Machine-learning estimates, not calculations

Formula  Symmetry  System  Functional  Remark  Result
zinc blende BAs  -  vanadium hopping between interstitial positions, charge state 0  ML-r2SCAN  -  migration barrier 2.48 eV
monoclinic InGaZnO4  P2/m  As_Zn-Si_Ga pair, alloy in an ordered configuration  surrogate HSE06  shallow levels aren't counted  transition level above valence band (+4/+3) 1.41 eV
MgO  -  Mg-vacancy-assisted migration of Mg-site Y, charge state -1  ML-estimated r2SCAN  -  migration barrier 2.85 eV
cubic BN  F-43m  In_B-Ti_B pair  ML-predicted HSE06  -  binding energy (positive if they attract) (In_B(0) + Ti_B(+1) → In_B–Ti_B(+1)) 0.09 eV